CaB2SbPt6 (space group C2/m), Pt migration by the vacancy mechanism, path: the easiest
functional: ML-r2SCAN on a learned potential's paths
migration barrier: 1.52 eV

cubic GeInSc (space group F4̄3m), Sc vacancy migration, path: the easiest
functional: ML-HSE06 on a learned potential's paths
migration barrier: 1.26 eV

tetragonal Ba₃In₂O₅S (space group P4/mmm), O vacancy migration, ion charge: -2, path: the easiest
functional: ML-HSE06 on a learned potential's paths
migration barrier: 0.43 eV

tetragonal Pd₂Pt₃RhSi₁₂ (space group P4/mmm), Si interstitial migration, path: the easiest
functional: ML-r2SCAN on a learned potential's paths
migration barrier: 0.70 eV

orthorhombic Ag₂P₅SiZn (space group Pca2₁), Zn vacancy migration, ion charge: 2, path: the easiest
functional: ML-HSE06 on a learned potential's paths
migration barrier: 0.99 eV

cubic sodium tetrathiotantalate (space group I4̄3m), Na vacancy migration, ion charge: 1, path: the easiest
functional: ML-r2SCAN+rVV10 on a learned potential's paths
migration barrier: 0.32 eV

SrZnSiGe2O8 (space group Amm2), Sr migration by the vacancy mechanism, charge: 2, path: the easiest
functional: ML-r2SCAN on a learned potential's paths
migration barrier: 2.15 eV

tetragonal O₃SnTi (space group P4mm), Sn interstitial migration, ion charge: 2, path: the easiest
functional: ML-r2SCAN on a learned potential's paths
migration barrier: 0.40 eV

cubic calcium telluride (space group Fm3̄m), Ca interstitial migration, ion charge: 2, path: the easiest
functional: ML-r2SCAN+rVV10 on a learned potential's paths
migration barrier: 0.78 eV

orthorhombic lead selenite (space group Pbam), Pb vacancy migration, ion charge: 2, path: the easiest
functional: ML-r2SCAN on a learned potential's paths
migration barrier: 1.43 eV

K2UO4 (space group I4/mmm), K migration by the vacancy mechanism, charge: 1, path: the easiest
functional: ML-r2SCAN on a learned potential's paths
migration barrier: 0.82 eV

orthorhombic O₇WY₃ (space group C222₁), Y vacancy migration, ion charge: 2, path: the easiest
functional: ML-r2SCAN on a learned potential's paths
migration barrier: 2.13 eV